Estimates, from a fitted model

Columns: ML-estimated bandgap [electron-volts]; ML-estimated bulk modulus B [GPa]; ML-estimated thermal conductivity [W/(cm K)]; ML-estimated rigidity modulus [GPa]
InRbS₆ | 2.44 17.9 0.0093 10.8
Fe₃Ni₂O₁₂Si₃ | 2.53 161 0.055 76
Cu₁.₉₉Zn₀.₉₃Mg₀.₁Sn₀.₉₉Se₄ | 1.04 60 0.0300 24.4
Cs10Ge1.97Mn0.03O9 | 2.73 25.5 0.0069 8.4
Zr₀.₃₄Ti₀.₆₆S₃ | 1.25 45.9 0.0307 26.7
Ag₂CuO₂ | 1.03 95 0.0220 17.3
NaGa₀.₉₅Fe₀.₀₅O₂ | 3.81 80 0.062 32.1
Br₁₀Cs₃Mg₂MnRb | 4.82 15.6 0.00459 7.7